Calculated results with some random noise added

{"compound": "alpha-BeO", "system": "nearest-neighbour pair of the Li_Be substitutional defect and the Be monovacancy", "method": "approximate HSE06", "remark": "Li_Be–v_Be can rearrange into a lower defect", "binding energy of the 0 complex [eV]": 0.78}
{"compound": "α-quartz SiO2", "system": "sulfur in place of one oxygen atom next to a sodium atom at an interstitial site", "method": "approximate HSE06", "remark": "S_O–Na_i(+3) may not be converged; the host may rearrange around S_O–Na_i(+3); S_O(+2) may not be converged; the host may rearrange around S_O(+2)", "energy released by the reaction S_O(+2) + Na_i(+1) → S_O–Na_i(+3) [eV]": -1.85}
{"compound": "rock-salt MgO", "system": "complex of aluminum substituting for magnesium and a vacancy on the magnesium site", "method": "approximate HSE06", "binding energy (positive if they attract) (Fermi level at mid-gap) [eV]": 1.09}
{"compound": "zinc-blende ZnS", "space_group": "F-43m", "system": "Na-on-Zn substitution next to Na on the Zn sublattice", "method": "approximate HSE06", "binding energy (positive if they attract) (Na_Zn(-1) + Na_Zn(-1) + 2 h⁺ → Na_Zn–Na_Zn(0)) [eV]": 2.1}